formula  theory  remark  n-type Schottky barrier height [eV]
Te(10-10) contacted by LuMg(100)  ML-r2SCAN+rVV10 with HSE06 band edges  this method failed a lab check  0.39
ScPO4(110) contacted by Co2MnSn(110)  ML-r2SCAN+rVV10 with HSE06 band edges  this method failed a lab check  2.05
SrBiO3(011) contacted by V2AlC(0001)  ML-r2SCAN+rVV10 with HSE06 band edges  this method failed a lab check  0.08
LaP(100) contacted by Co2FeAl(100)  ML-r2SCAN+rVV10 with HSE06 band edges  this method failed a lab check  -0.45